Task: estimate the ML-r²SCAN result for CsP3O9 (C2221).
Answer: elastic constant (C12) 16 GPa

Task: estimate the ML-r2SCAN+U result for EuCd3Fe4O12 (Im-3).
Answer: elastic constant (C12) 138 GPa

Task: estimate the ML-r²SCAN result for hexagonal W3AuC2 (P6_3/mmc, hexagonal).
Answer: elastic constant (C12) 199 GPa

Q: What does ML-r2SCAN+U give for orthorhombic Mg2CoNb2O8 (Pmm2, orthorhombic)?
A: The elastic constant (C12) is 97 GPa.

Task: estimate the ML-r2SCAN+U+rVV10 result for orthorhombic TiBrCl (Pmn2_1, orthorhombic).
Answer: elastic constant (C12) 16 GPa

Task: estimate the ML-r²SCAN result for PtIrMgAl4 (P4/mmm).
Answer: elastic constant (C12) 77 GPa

Task: estimate the ML-r²SCAN result for tetragonal LiTlTiO4 (P4/nmm, tetragonal).
Answer: elastic constant (C12) 95 GPa

Task: estimate the ML-r²SCAN result for tetragonal Ti3WFe2 (P4/mmm, tetragonal).
Answer: elastic constant (C12) 98 GPa

Task: estimate the ML-r2SCAN+rVV10 result for monoclinic C6H6CaN8O4 (C2/c, monoclinic).
Answer: elastic constant (C12) 23 GPa

Task: estimate the ML-r²SCAN result for monoclinic Sc6NiP2S3 (C2/m, monoclinic).
Answer: elastic constant (C12) 50 GPa

Task: estimate the ML-r²SCAN result for rhombohedral LaZnAsO (R-3m, rhombohedral).
Answer: elastic constant (C12) 59 GPa

Task: estimate the ML-r²SCAN result for HfV4Ni5 (P4/mmm).
Answer: elastic constant (C12) 96 GPa

Q: What does ML-r2SCAN+rVV10 and r2SCAN give for tetragonal Mg4O3Se (P-4m2, tetragonal)?
A: The elastic constant (C12) is 75 GPa.

Task: estimate the ML-r²SCAN result for orthorhombic Ca4(CN2)N2 (Pnma, orthorhombic).
Answer: elastic constant (C12) 45 GPa

Q: What does ML-r²SCAN give for tetragonal Zr5Fe4Ga (P4/mmm, tetragonal)?
A: The elastic constant (C12) is 79 GPa.

Task: estimate the ML-r²SCAN result for hexagonal Mg3SrAl3Ge2 (P-62m, hexagonal).
Answer: elastic constant (C12) 38 GPa